Surrogate-model predictions

Zr2Si(001) with a LiPd(0001) overlayer was studied in surrogate r2SCAN+rVV10, where its work of separation equals 3.9 J/m².

Cmcm YSi(010) on R-3m NaN3(11-20) was studied in surrogate r2SCAN+rVV10 (remark: this method failed a lab check: work of separation), where its work of separation equals 0.65 J/m².

Within surrogate r2SCAN+rVV10, Pnnm CaCl2(010) on Fm-3m SrS(100) is found to have a work of separation of 0.56 J/m².

RuGa2(111) with a cubic TaN(100) overlayer was studied in surrogate r2SCAN+rVV10 (remark: this method failed a lab check: work of separation), where its work of separation equals 1.82 J/m².

Cu2ZnSnS4(001) with an AlAs(100) overlayer was studied in surrogate r2SCAN+rVV10, where its work of separation equals 1.96 J/m².

Within surrogate r2SCAN+rVV10, ZrN(100) with a ScB2(0001) overlayer is found to have a work of separation of 3.54 J/m².

Within surrogate r2SCAN+rVV10, P21/c MoO2(10-1) on P63/mmc Hf(10-11) is found to have a work of separation of 4.08 J/m².

Rb2HgO2(001) with a ScPtSb(100) overlayer was studied in surrogate r2SCAN+rVV10, where its work of separation equals 0.3 J/m².

Within surrogate r2SCAN+rVV10, Os(10-11) with a LaNi2(100) overlayer is found to have a work of separation of 4.3 J/m².

Sr2NBr(10-14) with a Ru(0001) overlayer was studied in surrogate r2SCAN+rVV10 (remark: this method failed a lab check: work of separation), where its work of separation equals 1.29 J/m².

Within surrogate r2SCAN+rVV10, P42/mnm MgF2(100) on P4mm PbTiO3(100) is found to have a work of separation of 0.69 J/m².

Within surrogate r2SCAN+rVV10, P42/mnm Ti2N(110) on Pnnm FeP2(001) (remark: this method failed a lab check: work of separation) is found to have a work of separation of 4.84 J/m².

Within surrogate r2SCAN+rVV10, RuGa2(010) with a SeO2(100) overlayer is found to have a work of separation of 0.83 J/m².

WC(11-20) with a hexagonal Co(10-10) overlayer was studied in surrogate r2SCAN+rVV10, where its work of separation equals 4.48 J/m².

Within surrogate r2SCAN+rVV10, Na(110) on TaC(001) (rock salt structure) (remark: this method has passed no lab check, and failed one on pairs that react) is found to have a work of separation of 0.93 J/m².

Within surrogate r2SCAN+rVV10, TiN(100) with a FeNi3(100) overlayer is found to have a work of separation of 2.52 J/m².